Properties predicted by machine learning for known or invented materials.

Task: estimate the ML-r²SCAN+rVV10 result for amorphous antimony-phosphorus-selenium (30 at.% Sb, 42 at.% P and 28 at.% Se) (remark: a learned potential made the glass).
Answer: density 4.47 g/cm³

Task: estimate the ML-r²SCAN+rVV10 with HSE06 band edges result for Ga$_3$PO$_7$ (11$\bar{2}$0) grown on Mg$_2$Sn (110), coincidence cell 3.
Answer: valence offset (film less substrate) -4.52 eV